Surrogate-model predictions

## α-Al₂O₃ (R-3c, rhombohedral), tellurium–yttrium defect pair (Te_O–Y_Al)
ML-predicted HSE06 results
remark: shallow levels aren't counted
triple donor level (+3/+2) below Ec: 7.28 eV

## 4H-CSi, iron–nickel defect pair (Feᵢ–Niᵢ)
surrogate HSE06 results
remark: shallow levels aren't counted
double donor level (+2/+1) below Ec: 2.47 eV

## baddeleyite-type HfO₂, beryllium–tellurium defect pair (Be_Hf–Te_O)
ML-predicted HSE06 results
remark: shallow levels aren't counted
transition level (+2/0) above Ev: 2.31 eV